Surrogate-model predictions

{"compound": "BeO", "space_group": "P63mc", "system": "+3 state of I_O with a neighbouring V_O, wurtzite", "method": "surrogate r2SCAN", "migration barrier [eV]": 3.54}
{"compound": "SiC", "space_group": "F-43m", "system": "interstitially diffusing W in charge state +2, 3C", "method": "surrogate r2SCAN", "migration barrier [eV]": 1.92}
{"compound": "monoclinic HfO2", "system": "C at an interstitial site in the first coordination shell of one Ni atom in an interstitial position", "method": "ML-HSE06", "binding energy of the complex formed via C_i(-1) + Ni_i(0) → C_i–Ni_i(-1) [eV]": 1.16}
{"compound": "silicon", "system": "Mn interstitial directly beside Fe at a site normally held by Si", "method": "ML-estimated HSE06", "reaction energy gain for Fe_Si(0) + Mn_i(+2) → Fe_Si–Mn_i(+2) [eV]": 0.67}
{"compound": "θ-Al2O3", "system": "Cd_int in the 0 charge state", "method": "estimated HSE06", "long-range migration barrier [eV]": 0.51}
{"compound": "AlN", "space_group": "P63mc", "system": "Ti migration by the interstitial mechanism, wurtzite, charge 0", "method": "ML-estimated r2SCAN", "hopping barrier for long-range diffusion [eV]": 2.1}
{"compound": "GaSb", "space_group": "F-43m", "system": "F atom at an interstitial site in charge state -1, zinc-blende", "method": "surrogate r2SCAN", "long-range migration barrier [eV]": 0.93}
{"compound": "Sc2O3", "space_group": "Ia-3", "system": "-2 state of Nb_Sc with a neighbouring V_Sc, bixbyite", "method": "ML-estimated r2SCAN", "long-range migration barrier [eV]": 3.32}
{"compound": "Hf0.5Zr0.5O2 in hafnia's polar orthorhombic form, with Hf and Zr in alternate (001) planes", "system": "La on the Hf site next to a vacancy on the Hf site", "method": "surrogate HSE06", "binding energy (positive if they attract) (La_Hf(0) + v_Hf(0) → La_Hf–v_Hf(0)) [eV]": 1.22}
{"compound": "beta-Ga2O3", "space_group": "C2/m", "system": "1NN complex of an extra Li atom between lattice sites with the W-on-Ga substitution", "method": "ML-estimated HSE06", "remark": "shallow levels aren't counted", "+3/+2 thermodynamic level (from VBM) [eV]": 2.05}
{"compound": "diamond", "system": "beryllium atom at an interstitial site beside phosphorus in place of one carbon atom", "method": "ML-estimated HSE06", "defect-pair binding energy for P_C(+1) + Be_i(+1) → P_C–Be_i(+2) [eV]": -1.29}
{"compound": "wurtzite GaN", "system": "nearest-neighbor pair of a Co_i interstitial and a gallium vacancy", "method": "surrogate HSE06", "binding energy (positive if they attract) (between neutral defects) [eV]": 5.79}